Machine-learning estimates, not calculations

Q: What does surrogate HSE06 give for a lithium atom occupying a hafnium site next to a fluorine interstitial in baddeleyite-type HfO2?
A: The neutral-state association energy is 0.63 eV.